Machine-learning estimates, not calculations

According to estimated r2SCAN+rVV10, P4/mmm FePd(001) on I-42d CuBSe2(101) (remark: this method failed a lab check: work of separation) has a work of separation of 2.75 J/m².

At the estimated r2SCAN+rVV10 level, a Cmcm Nb$_2$B$_3$ (010)/C2/m Nb$_2$Se (100) stack shows a work of separation of 3.2 J/m².

At the estimated r2SCAN+rVV10 level, a Pmn2$_1$ Cu$_2$CdGeS$_4$ (010)/R-3m YOF (0001) stack shows a work of separation of 0.45 J/m².

At the estimated r2SCAN+rVV10 level, an I4$_1$/amd CaCrO$_4$ (100)/P2$_1$/m V$_2$O$_5$ (001) stack shows a work of separation of 0.43 J/m².

According to estimated r2SCAN+rVV10, P-6m2 TaN(11-20) on P42/mnm SnO2(110) (remark: this method failed a lab check: work of separation) has a work of separation of 2.68 J/m².

According to estimated r2SCAN+rVV10, an Im-3m V (100)/I4/mcm Ni$_2$B (110) stack has a work of separation of 4.94 J/m².

According to estimated r2SCAN+rVV10, a R-3m RbLuS$_2$ (10-14)/R3m BaTiO$_3$ (11-20) stack has a work of separation of 0.98 J/m².

At the estimated r2SCAN+rVV10 level, a Pnnm InS (100)/Pm-3m SrTiO$_3$ (100) stack shows a work of separation of 0.45 J/m².

According to estimated r2SCAN+rVV10, a Pna2$_1$ CdP$_2$ (100)/R-3m RbSmO$_2$ (10-14) stack has a work of separation of 0.68 J/m².

At the estimated r2SCAN+rVV10 level, C2/m AlNbO4(001) on R-3m Sr2NI(0001) shows a work of separation of 0.18 J/m².

At the estimated r2SCAN+rVV10 level, an Im-3m Fe (110)/P4$_2$/mnm MnF$_2$ (101) stack (remark: this method failed a lab check: work of separation) shows a work of separation of 1.16 J/m².

At the estimated r2SCAN+rVV10 level, a R-3m KPrTe$_2$ (10-14)/F-43m BeTe (110) stack shows a work of separation of 0.24 J/m².

According to estimated r2SCAN+rVV10, a P6$_3$/mmc Ti (10-10)/F-43m BeS (100) stack (remark: this method failed a lab check: work of separation) has a work of separation of 2.54 J/m².

According to estimated r2SCAN+rVV10, Pm-3n Mo3Ge(100) on P4/nmm ZrS(001) has a work of separation of 2.03 J/m².

At the estimated r2SCAN+rVV10 level, an I4/mcm Pt$_3$Ge (211)/P6$_3$/mmc Ti$_3$Al (10-10) stack shows a work of separation of 5.16 J/m².

At the estimated r2SCAN+rVV10 level, P63/mmc Co(10-10) on P6222 NbGe2(10-10) shows a work of separation of 3.42 J/m².

According to estimated r2SCAN+rVV10, a Pnma Cr$_3$C (011)/R-3c LaCuO$_3$ (11-20) stack has a work of separation of 5.46 J/m².

According to estimated r2SCAN+rVV10, a Pm-3m NiAl (110)/I4/m Ga$_2$Te$_5$ (100) stack (remark: this method failed a lab check: work of separation) has a work of separation of 0.67 J/m².

According to estimated r2SCAN+rVV10, a Pnma Ni$_2$Si (100)/P4$_2$/mnm TaO$_2$ (110) stack has a work of separation of 1.99 J/m².

At the estimated r2SCAN+rVV10 level, a Fm-3m SrTe (100)/Fd-3m Si (100) stack shows a work of separation of 0.66 J/m².

According to estimated r2SCAN+rVV10, Pbcn FeAl3Si2(001) on F-43m TiNiSn(100) (remark: this method failed a lab check: work of separation) has a work of separation of 3.23 J/m².

According to estimated r2SCAN+rVV10, a P4/mmm NbRu (111)/P6$_3$/mmc Zn (0001) stack has a work of separation of 3.49 J/m².

At the estimated r2SCAN+rVV10 level, an I4$_1$/amd YSi$_2$ (101)/P-3m1 CaI$_2$ (0001) stack (remark: this method failed a lab check: work of separation) shows a work of separation of 0.35 J/m².

According to estimated r2SCAN+rVV10, P6/mmm YbSi2(11-21) on Fm-3m ZrC(100) has a work of separation of 2.3 J/m².

According to estimated r2SCAN+rVV10, a P4/mmm BaNb$_4$O$_6$ (001)/Cmme Pb$_2$OClF (010) stack (remark: this method failed a lab check: work of separation) has a work of separation of 0.61 J/m².

According to estimated r2SCAN+rVV10, Pm-3m YbHg(100) on P63/mmc AlTi4N3(0001) has a work of separation of 3.03 J/m².

At the estimated r2SCAN+rVV10 level, an I-43d Cu$_{15}$Si$_4$ (110)/R-3m CsICl$_2$ (11-20) stack (remark: this method failed a lab check: work of separation) shows a work of separation of 1.36 J/m².

According to estimated r2SCAN+rVV10, a Pm-3m Sr$_3$BiN (110)/I4/mmm Na$_2$HgO$_2$ (001) stack has a work of separation of 0.68 J/m².

According to estimated r2SCAN+rVV10, Fd-3m TiW(110) [bcc (110)] on Fddd TiGe2(010) has a work of separation of 3.37 J/m².

According to estimated r2SCAN+rVV10, a F-43m SiC (110)/I4/mmm Na$_2$HgO$_2$ (001) stack has a work of separation of 0.88 J/m².

According to estimated r2SCAN+rVV10, a Fm-3m Cu (110)/Pnnm PtGe$_2$ (101) stack has a work of separation of 2.49 J/m².

According to estimated r2SCAN+rVV10, a R-3m RbPrSe$_2$ (10-14)/P-3m1 BaMg$_2$Bi$_2$ (0001) stack has a work of separation of 0.7 J/m².